Surrogate-model predictions (not calculations)

Compound, Space group, Theory, Imaginary dielectric function ε2 (interband only) at 1.25 eV
Pt5Cu2Zn, Pbam, ML-r2SCAN, 42.1